Estimates, from a fitted model

Columns: ML-estimated band gap [eV]; ML-estimated Debye temperature [K]; ML-estimated thermal conductivity [W/(m K)]; ML-estimated polycrystalline bulk modulus [GPa]; ML-estimated volume per atom [Å³]
K2AgBaSe4 | 1.65 190 0.65 25 30.4
GaSe0.9Te0.1 | 1.95 210 7.4 36 24.9
RbSnClBr1.6S0.4 (Pm-3m, cubic) | 2.03 150 0.470 19 34.0
SmMnCuSe3 | 1.51 220 1.05 56 22.4
GdTe0.42Se0.28H1.6 (Fm-3m, cubic) | 1.91 290 2.43 66 16.02
Ba2ZnSe0.6S2.4 | 3.03 240 1.00 47 27.1
LaI0.75Br2.25 | 4.55 170 0.80 28 33.0
K2GeO3 | 4.83 330 2.52 47 17.18
KGaI3 | 2.57 110 0.52 13 40.1
Ba0.2Co0.8O3Pr | 1.06 420 2.63 150 12.13
Li0.15Na0.85BiF6 | 4.10 180 1.68 9 15.63
PrBiSeSO | 0.55 220 1.21 66 23.0
RbH2Br2.7I0.3O9 | 4.49 220 0.84 19 14.92
In0.64Ga0.36As | 0.64 270 8.1 63 25.9
K2Sb2Nd2S9 | 2.06 220 1.02 30 26.1
Y0.4Ho1.6S3 | 2.25 290 1.61 78 22.6